These calculated values have been blurred a little, so none is exact.

The segregation energy per defect obtained with approximate r²SCAN (Ansatz, relaxing) for the C-doped Cu Σ9(221) grain boundary (interstitial sites 2 and 3 + open substitutional site) is about -1.2 eV.
Note that the approximate DFT-r2SCAN segregation energy per defect for the Cu Σ5(310) grain boundary with substitutional Si at the tight site is -0.27 eV.
Here the segregation energy per defect for a Ru (11-22) GB with C segregated to interstitial site 1 and O to interstitial site 3 is given by approximate HSE06 (Ansatz, on a learned potential's structure, coarse mesh) as -0.75 eV.
Checked the approximate DFT-r2SCAN segregation energy per defect for a Σ27(552) grain boundary in Mo with its roomy atom taken out and S for its tight atom and got about -1.81 eV.
Evaluating the segregation energy per defect for a Σ11(113) grain boundary in Ir with H in hole 1 and H in hole 2 and Si for its tight atom with approximate r²SCAN (VASP, on a learned potential's structure, coarse mesh) gives -0.48 eV.
Next is a Σ11(113) cobalt grain boundary containing an interstitial carbon impurity at site 1, where approximate r²SCAN (VASP, cutoff ev: 450, mesh ang: 32) puts the segregation energy per defect at about -0.27 eV.
With the approximate r²SCAN (Ansatz, on a learned potential's structure, coarse mesh) functional, the segregation energy per defect for a Σ27(115) copper grain boundary with oxygen occupying interstice 1 works out to about -0.70 eV.
Applied to the S-doped Mo Σ13(510) boundary (dopant on the loose substitutional site), approximate r²SCAN (VASP, on a learned potential's structure, coarse mesh, grain ang: 14, relaxed ang: 10) gives the segregation energy per defect as -1.11 eV.
The segregation energy per defect that approximate r²SCAN (Ansatz, relaxing) assigns to the Σ5(310) boundary of copper with its most spacious atomic site left vacant is 0.2 eV.
Evaluating the segregation energy per defect for a Σ27(115) Co GB with B_Co at the small-volume site with approximate r²SCAN (VASP, cutoff ev: 450, mesh ang: 32) gives -2.0 eV.
The approximate r²SCAN (Ansatz, on a learned potential's structure, coarse mesh) result for the segregation energy per defect of model 2 of the Σ5(310) boundary in copper doped with carbon at interstitial position 2 is -0.17 eV.
Q: What is the approximate r²SCAN (Ansatz, on a learned potential's structure, coarse mesh) segregation energy per defect for a Σ27(115) grain boundary in Cu (structure 2) with S at interstitial site 3? A: about -0.6 eV.
Checked the approximate r²SCAN (Ansatz, on a learned potential's structure, mesh ang: 24) segregation energy per defect for Rh Σ11(113) with B_Rh at the tight GB site and got -0.28 eV.
The table lists the approximate r²SCAN (Ansatz, on a learned potential's structure, grain ang: 18, mesh ang: 44, relaxed ang: 12) segregation energy per defect for the S-segregated Σ13(134) rhodium grain boundary (interstitial position 3) as -2.66 eV.
Modelling the Rh Σ19(331) GB with co-segregated S (interstitial site 1) and N (large-volume substitutional site) with approximate HSE06 (Ansatz, on a learned potential's structure, coarse mesh), one finds that the segregation energy per defect is -1.0 eV.
For a Σ17(410) grain boundary in Cu with C in hole 2 and C for its roomy atom and S for its tight atom, approximate r²SCAN (Ansatz, relaxing) gives the segregation energy per defect as -1.48 eV.
The approximate r²SCAN (Ansatz, on a learned potential's structure, coarse mesh) prediction for the segregation energy per defect of the Σ3(112) GB in Mo with interstitial C at site 2 in a 3× supercell is -1.16 eV.
